# Surrogate-model predictions for materials that may not exist (not simulated directly)

At the ML-r2SCAN+rVV10 with HSE06 band edges level, the interface between Rh(001) and orthorhombic perovskite-structured LaGaO3(010) shows an n-SBH of 3.0 eV.

According to an ML model of a dielectric-dependent hybrid+SOC, BaTiO3/La0.5Bi0.5ScO3 on PrScO3(001) (remark: this method failed a lab check) has a valence band offset ΔE_v (positive if lower in La0.5Bi0.5ScO3) of -0.6 eV.

At the ML-r2SCAN with HSE06 band edges level, Er3Si5 on β-Ga2O3(-201) (remark: this method failed a lab check; 4f levels left out) shows an n-SBH of -0.3 eV.

At the ML-r2SCAN+rVV10 level, hexagonal MoN(11-20)/cubic Mo3Ga(100) (remark: this method failed a lab check) shows an interfacial work of separation of 4.3 J/m².

According to ML-DFT-HSE06, Pt2Ga2O7 [#227] has a predicted band gap of 3.7 eV.

According to ML-DFT-PBEsol, GdPd2Sb2 [#139] has a bulk resistivity at room temperature of 35 micro-ohm cm.

At the ML-DFT-HSE06 level, Si at the N position (SiN) in C12H10B2N2O2 [#14] (remark: further charges may be stable) shows an E(0/-1) - E_VBM of 2.3 eV.

According to ML-DFT-r2SCAN, a (100)-oriented Y4Ag3Pt surface [#123] has a work function of 3.5 eV.

At the ML-r2SCAN+rVV10 with HSE06 band edges level, a Zn(0001) contact to single-layer GeS (remark: this method failed a lab check) shows an n-SBH of 0.9 eV.

At the ML-DFT-HSE06 level, TlBiSnS3 [P21/m] shows a predicted band gap of 1.1 eV.

At the ML-DFT-r2SCAN level, Rb2Ag(CO3)2 [#12] (300 K) shows a κ_lat without phonon-isotope scattering of 1.5 W m-1 K-1.

According to ML-r2SCAN+rVV10, the interface between Ba(110) and TiAl-terminated antiperovskite-structured Ti3AlC(001) (remark: this method failed a lab check) has an interfacial work of separation of 1.4 J/m².

According to ML-DFT-r2SCAN, a-SiO2/(B,Ge)O_x/a-HfO2 (B:Ge = 75:25 in the interlayer) (remark: a learned potential made the glass; this method failed a lab check; the HfO2 is largely crystalline) has a threshold voltage shift of -0.15 V.

At the ML-r2SCAN+rVV10 level, non-crystalline SiNH (atomic ratio Si:N:H = 81:14:5, ρ = 1.839 g/cm³) (remark: a learned potential made the glass) shows a Young's modulus of 74 GPa.

According to ML-DFT-r2SCAN, FeBe2Si3 [I4cm] has a ħω_p of 2.0 eV.

At the ML-DFT-r2SCAN level, Cs3AgW2O8 [#1] shows a valence-band hole effective mass of 16 m₀.